- monoclinic CrAlLa2S6 (space group #14): ML-HSE06 hybrid DFT predicted smallest valence-to-conduction band separation at the same k-point 2.0 eV